Estimated by a model fitted to DFT

Calculations on Ag on Zn's site next to Sr on Zn's site in InGaZnO4 [P2/m] (an ordered alloy) with ML-HSE06 yield a binding energy (positive if they attract) (between neutral defects) of 0.12 eV.
Calculations on C occupying one O site as a nearest neighbour of the Sr_Hf substitutional defect in Hf0.5Zr0.5O2 in hafnia's polar orthorhombic form, with Hf and Zr in alternate (001) planes with ML-estimated HSE06 yield a binding energy of the pair in charge state 0 of 1.34 eV.
With ML-predicted HSE06, we obtain for the V_Si-Co_i pair in zircon-type HfSiO4 a binding energy at E_F = the valence band's top of 2.17 eV.
With estimated HSE06, we obtain for a complex of the Se_O substitutional defect and a single W atom replacing Sc at nearest-neighbour separation in C-type Sc2O3 a complex binding energy for total charge 0 of 0.86 eV.
Calculations on a nearest-neighbor pair of a P atom occupying an O site and a Mg atom occupying a Ti site in antiferrodistortive SrTiO3 with ML-predicted HSE06 yield a complex binding energy for total charge +3 of 1.05 eV.
Calculations on As substituting for Sb adjacent to one Cl atom in place of a host Sb atom in zinc-blende GaSb with ML-estimated HSE06 yield a complex binding energy for total charge +2 of 0.07 eV.
With ML-predicted HSE06, we obtain for the Cl_O-Si_O complex in wurtzite ZnO a binding energy for Cl_O(+1) + Si_O(+2) → Cl_O–Si_O(+3) of -0.58 eV.
Calculations on P on O's site next to a vacancy of Ti in anatase (TiO2) with ML-predicted HSE06 yield a pair binding energy (P_O(+5) + v_Ti(0) → P_O–v_Ti(+5)) of 4.64 eV.
Calculations on a complex of the H_i defect and Be at a site normally held by Ge at nearest-neighbour separation in alpha-quartz GeO2 [P3121] with surrogate HSE06 yield a binding energy (positive if they attract) (between neutral defects) of 4.69 eV.
With ML-predicted HSE06, we obtain for a complex of I on the C site and Pd replacing a C atom in diamond an energy lowering upon pairing, I_C(+1) + Pd_C(0) → I_C–Pd_C(+1) of 4.44 eV.
Calculations on N on O's site next to Sc on In's site in cubic In2O3 with surrogate HSE06 yield an energy released by the reaction N_O(+1) + Sc_In(0) → N_O–Sc_In(+1) of 0.29 eV.
Calculations on the Si vacancy beside a N_Ge substitution in zinc-blende SiGe (an ordered alloy) with ML-estimated HSE06 yield a binding energy (attraction positive) for N_Ge(-1) + v_Si(-1) → N_Ge–v_Si(-2) of 1.64 eV.